| crystal | symmetry | system | theory | remark | result |
|---|---|---|---|---|---|
| hexagonal Ti5Si3(10-10)/tetragonal AgYTe2(001) | - | - | ML-r2SCAN+rVV10 with HSE06 band edges | this method failed a lab check | electron barrier height 0.31 eV |
| Ge2InSi3 | P63/mmc, No. 194 | - | ML-r2SCAN meta-GGA | - | modulus of rigidity (G) 42.3 GPa |
| indium cadmium bromide In2CdBr4 | I-42m, No. 121 | - | ML-r2SCAN meta-GGA | - | hole effective mass m_p* 1.17 m_0 |
| MgSeO4 (magnesium selenate) | Cmcm, No. 63 | - | ML-r2SCAN meta-GGA | - | electron band mass 0.52 m_0 |
| Rb3As5O9 | P31m | - | ML-r2SCAN meta-GGA | - | estimated energy gap 3.70 eV |
| magnesium calcium nickel oxide Mg2CaNiO6 | I4/m, No. 87 | - | ML-PBEsol+U | - | ε_s 17.9 |
| hafnium gallium nitride HfGa3N4 | Cmmm, No. 65 | (010) face | ML-DFT (PBEsol) | - | WF 3.30 eV |
| Ag9SbP2F36 | Pc | - | ML-PBEsol+U | - | ε_s 6.8 |
| barium thorium titanium oxide Ba2ThTiO6 | P21/c, No. 14 | - | ML-r2SCAN meta-GGA | without LO-TO splitting | ω_max(Γ) 751 cm-1 |
| Hg11Ga4As4Br16 | C2/m | - | ML-r2SCAN+rVV10 | - | formation enthalpy -0.57 eV per atom |
| Si8C8H3 | P63 | (11-20) surface, from the bulk band edges | ML-r2SCAN meta-GGA | - | ionization potential 5.82 eV |
| titanium boride Ti2B | Fd-3m, No. 227 | neutral Ti vacancy defect, Ti-rich | ML-r2SCAN meta-GGA | - | formation energy E_f 3.28 eV |